All results below come from a machine-learned surrogate that estimates what the named method would give; none is a calculation or measurement. Some random noise has been added.

System: the Bi(0001)/Ti2N(101) (anti-rutile structure) junction incorporating an amount of Cl equivalent to 0.57 ML (remark: not checked against measurements); functional: surrogate r2SCAN; interfacial work of separation (both surfaces relaxed, impurity retained by the one that binds it more strongly): 0.3 J/m².
Surrogate HSE06 predicts the attachment energy (one extra neutral interstitial joining a neutral cluster, positive if bound) for the defect in Ge made by adding the Na interstitial to a complex of one vacancy and one Ga on adjoining lattice sites to be about 1.6 eV.
Turning to Os(0001) on Nb2O5(111) (B-type pentoxide structure) with 1.2e15 C atoms per square centimetre where the two meet (remark: this method failed a lab check: a work of adhesion's change between two substrates), the surrogate r2SCAN+rVV10 relaxed separation work (lower of the values for leaving the impurity on the film or on the substrate) amounts to 1.3 J/m².
At the surrogate HSE06 level, the association energy (energy released on pairing, with all species neutral) for the Si_O substitutional defect with an extra Ta atom between lattice sites as its nearest neighbour in θ-Al2O3 is 4.7 eV.
What does surrogate HSE06 give for the pair binding strength (energy by which the neutral pair lies below its separate neutral constituents) of SiGe, ordered as zinc blende (the real alloy is random) containing an extra C atom between lattice sites and a single H interstitial as nearest neighbours? 3.0 eV.
Entry for interstitial W at the plane of contact between amorphous Hf0.9Si0.1O1.45N0.36 and SiGe(001) (remark: an idealized interface; a learned potential made the glass): surrogate r2SCAN segregation energy (final minus initial energy as the dopant leaves the semiconductor interior for the best interface site) = -2.7 eV.
The surrogate HSE06 binding energy (neutral pair relative to its separate neutral parts, positive if bound) for an interstitial Mn atom immediately neighbouring P occupying one As site in zinc-blende AlAs is 0.5 eV.
Applied to B occupying one Al site and an extra Li atom between lattice sites in adjacent positions in the θ-Al2O3 lattice, surrogate HSE06 gives the binding energy (neutral pair relative to its separate neutral parts, positive if bound) as 1.97 eV.
For the Sc monovacancy and Br substituting for O in adjacent positions in the Sc2O3 (Ia-3) lattice, the pair binding energy (energy of the isolated neutral defects minus that of the neutral pair) expected from surrogate HSE06 is 6.60 eV.
Evaluating the total neutral-cluster binding energy for a complex of one vacancy and two Be and two Ga on adjoining lattice sites in silicon with surrogate HSE06 gives 5.67 eV.
Method: surrogate HSE06; property: neutral binding energy (referenced to the two isolated neutral defects, positive if pairing is favoured); structure: interstitial Zn with W substituting for Ga as its nearest neighbour in wurtzite GaN; value: -0.1 eV.
Surrogate r2SCAN predicts the minimum segregation energy (interface minus semiconductor interior, at the most favourable site) for interstitial Fe sitting between the Ni3Ge film and the SiGe(001) surface (remark: an idealized interface) to be -1.9 eV.
Surrogate HSE06 puts the pair binding energy (energy of the isolated neutral defects minus that of the neutral pair) for the nearest-neighbour configuration of Sb at a site normally held by Ge and Pt substituting for Si in SiGe (F-43m) at 1.41 eV.
